Estimates for ideal, clean interfaces

Q: What does ML-r²SCAN+rVV10 give for PtSb(10-10) on a LiBr(100) substrate (remark: this method failed a lab check: work of separation)?
A: The work of separation is 0.23 J/m².

Task: estimate the ML-r²SCAN+rVV10 result for P6/mmm MgB2(10-10) on Cmmm Nb5B6(010).
Answer: work of separation 5.38 J/m²

Q: What does ML-r²SCAN+rVV10 give for Rh2P(100) on a cubic SrZrO3(100) substrate (remark: this method failed a lab check: work of separation)?
A: The work of separation is 2.19 J/m².

Q: What does ML-r²SCAN+rVV10 give for Ca(001) on MoN(10−11) (remark: this method has passed no lab check, and failed one on pairs that react)?
A: The work of separation is 2.7 J/m².